Surrogate-model predictions

We ran ML-r2SCAN+rVV10 on a HfSi2(001) (Cmcm)/Na(110) (Im-3m) junction and found that its ideal work of separation is 1 J/m².

We ran ML-r2SCAN+rVV10 on a ZrGe2(001) (Cmcm)/Ti2N(110) (P42/mnm) junction and found that its ideal work of separation is 3.68 J/m².

We ran ML-r2SCAN+rVV10 on a Mo5Ge3(110) (I4/mcm)/Nb5Se4(100) (I4/m) junction and found that its ideal work of separation is 1.41 J/m².

We ran ML-r2SCAN+rVV10 on a Ru(10-10) (P63/mmc)/CaTe(100) (Fm-3m) junction (remark: this method failed a lab check: work of separation) and found that its ideal work of separation is 1.63 J/m².